Ca5V3O12Cl (P63); ML-r2SCAN+U; electron effective mass along c 9.4 m0
AgCdF3 (R3c); ML-DFT (r2SCAN); electron effective mass along c 0.43 m0